{"compound": "I4/mmm La2BiO2(101) on Immm LiC(101)", "method": "ML-r2SCAN+rVV10 with HSE06 band edges", "remark": "this method failed a lab check", "φBn [eV]": 0.79}
{"compound": "orthorhombic hafnium monosilicide (210) on mullite-type Bi2Al4O9(010)", "method": "ML-r2SCAN+rVV10 with HSE06 band edges", "remark": "this method failed a lab check", "φBn [eV]": 0.96}
{"compound": "Fm-3m LaTe(100) on Fm-3m Cs2PbCl6(110)", "method": "ML-r2SCAN+rVV10 with HSE06 band edges", "remark": "this method failed a lab check", "φBn [eV]": -0.26}
{"compound": "P42/mnm MoO2(100) on I4/mmm Sr4P2O(001), fit 3", "method": "ML-r2SCAN+rVV10 with HSE06 band edges", "remark": "this method failed a lab check", "φBn [eV]": 1.56}
{"compound": "α-Ga(111) on cubic aluminum phosphide (110)", "method": "ML-r2SCAN+rVV10 with HSE06 band edges", "remark": "this method failed a lab check", "φBn [eV]": 0.83}
{"compound": "P6/mmm NdGa2(0001) on P42/nmc ZrO2(001)", "method": "ML-r2SCAN+rVV10 with HSE06 band edges", "remark": "this method failed a lab check; 4f levels left out", "φBn [eV]": 0.69}
{"compound": "hexagonal strontium(0001) on monoclinic bismuth diselenide (100)", "method": "ML-r2SCAN+rVV10 with HSE06 band edges", "remark": "this method failed a lab check", "φBn [eV]": 0.25}
{"compound": "P4/mmm MnPt(001) on Pm-3m ScF3(110)", "method": "ML-r2SCAN+rVV10 with HSE06 band edges", "remark": "this method failed a lab check", "φBn [eV]": 2.28}
{"compound": "hexagonal Mo2GaC(0001) on tetragonal Ba2OTe(001)", "method": "ML-r2SCAN+rVV10 with HSE06 band edges", "remark": "this method failed a lab check", "φBn [eV]": -0.09}
{"compound": "hexagonal tungsten mononitride (0001) on monoclinic Ga4GeO8(201)", "method": "ML-r2SCAN+rVV10 with HSE06 band edges", "remark": "this method failed a lab check", "φBn [eV]": 0.59}
{"compound": "trigonal Sb2Te(0001) on rhombohedral strontium nitride iodide (10-14)", "method": "ML-r2SCAN+rVV10 with HSE06 band edges", "remark": "this method failed a lab check", "φBn [eV]": 2.07}
{"compound": "Pm-3m LaSn3(110) on Fddd RuAl2(001)", "method": "ML-r2SCAN+rVV10 with HSE06 band edges", "remark": "this method failed a lab check", "φBn [eV]": 0.75}
{"compound": "A15 Nb3Te(100) on hexagonal cadmium selenide (10-10)", "method": "ML-r2SCAN+rVV10 with HSE06 band edges", "remark": "this method failed a lab check", "φBn [eV]": -0.08}
{"compound": "cubic FeNi3(111) on monoclinic scandium disilicate (010)", "method": "ML-r2SCAN+rVV10 with HSE06 band edges", "remark": "this method failed a lab check", "φBn [eV]": 2.50}
{"compound": "tetragonal yttrium disilicide (001) on tetragonal Cu2ZnSiTe4(001)", "method": "ML-r2SCAN+rVV10 with HSE06 band edges", "remark": "this method failed a lab check", "φBn [eV]": 0.43}
{"compound": "Fm-3m HfC(100) on I4/mmm Rb2ZnO2(001)", "method": "ML-r2SCAN+rVV10 with HSE06 band edges", "remark": "this method failed a lab check", "φBn [eV]": 2.93}
{"compound": "pyrite-type palladium diantimonide (110) on cubic silver chloride (100)", "method": "ML-r2SCAN+rVV10 with HSE06 band edges", "remark": "this method failed a lab check", "φBn [eV]": 1.24}
{"compound": "monoclinic niobium diarsenide (10-1) on rhombohedral BiAlO3(11-20)", "method": "ML-r2SCAN+rVV10 with HSE06 band edges", "remark": "this method failed a lab check", "φBn [eV]": 0.91}
{"compound": "hexagonal tantalum diboride (0001) on orthorhombic tantalum(V) nitride (001)", "method": "ML-r2SCAN+rVV10 with HSE06 band edges", "remark": "this method failed a lab check", "φBn [eV]": 0.03}
{"compound": "fcc gold(111) on rhombohedral RbPrSe2(10-14)", "method": "ML-r2SCAN+rVV10 with HSE06 band edges", "remark": "this method failed a lab check; 4f levels left out", "φBn [eV]": 1.04}
{"compound": "cubic niobium-tin(111) on cubic zinc selenide (110)", "method": "ML-r2SCAN+rVV10 with HSE06 band edges", "remark": "this method failed a lab check", "φBn [eV]": 0.73}
{"compound": "body-centered tetragonal indium(110) on tetragonal Sr3Ti2O7(001)", "method": "ML-r2SCAN+rVV10 with HSE06 band edges", "remark": "this method failed a lab check", "φBn [eV]": 0.42}
{"compound": "cubic nickel monoaluminide (110) on C-type praseodymium(III) oxide (110)", "method": "ML-r2SCAN+rVV10 with HSE06 band edges", "remark": "this method failed a lab check; 4f levels left out", "φBn [eV]": 1.45}
{"compound": "tetragonal TaMoN(001) on cubic zinc sulfide (100)", "method": "ML-r2SCAN+rVV10 with HSE06 band edges", "remark": "this method failed a lab check", "φBn [eV]": 0.86}
{"compound": "monoclinic tantalum triselenide (10-2) on tetragonal magnesium silicon arsenide (110)", "method": "ML-r2SCAN+rVV10 with HSE06 band edges", "remark": "this method failed a lab check", "φBn [eV]": 1.11}
{"compound": "Pm-3m AuZn(110) on F-43m CdS(110)", "method": "ML-r2SCAN+rVV10 with HSE06 band edges", "remark": "this method failed a lab check", "φBn [eV]": 0.26}
{"compound": "α-Ti3AlC2(0001) on orthorhombic Te2SO7(010)", "method": "ML-r2SCAN+rVV10 with HSE06 band edges", "remark": "this method failed a lab check", "φBn [eV]": 2.49}
{"compound": "bcc tungsten(110) on defect chalcopyrite zinc indium telluride (100)", "method": "ML-r2SCAN+rVV10 with HSE06 band edges", "remark": "this method failed a lab check", "φBn [eV]": 0.94}
{"compound": "rutile ruthenium dioxide (110) on chalcopyrite-type CuPN2(110), coincidence cell 3", "method": "ML-r2SCAN+rVV10 with HSE06 band edges", "remark": "this method failed a lab check", "φBn [eV]": 2.33}
{"compound": "tetragonal tin(100) on rocksaline MgMoN2(10-10), coincidence cell 4", "method": "ML-r2SCAN+rVV10 with HSE06 band edges", "remark": "this method failed a lab check", "φBn [eV]": 1.39}
{"compound": "cubic actinium dihydride (110) on orthorhombic barium hydride (100)", "method": "ML-r2SCAN+rVV10 with HSE06 band edges", "remark": "this method failed a lab check", "φBn [eV]": 0.84}
{"compound": "I4/mmm MoSi2(001) on Fm-3m PbF2(111)", "method": "ML-r2SCAN+rVV10 with HSE06 band edges", "remark": "this method failed a lab check", "φBn [eV]": 1.77}